Machine-learning estimates, not calculations

α-Al2O3, defect pair of iron replacing aluminum and sodium replacing aluminum | ML-predicted HSE (remark: shallow levels aren't counted) | transition level above valence band (-2/-3): 5.34 eV
4H-CSi in P63mc, defect pair of a silicon-on-carbon antisite and a missing carbon atom | ML-estimated HSE (remark: shallow levels aren't counted) | transition level above valence band (0/-1): 2.55 eV